Machine-learning estimates, not calculations

3C-silicon carbide, chlorine replacing carbon paired with chlorine replacing carbon / estimated HSE / binding energy (positive if they attract) (Cl_C(+3) + Cl_C(+3) → Cl_C–Cl_C(+6)) -3.25 eV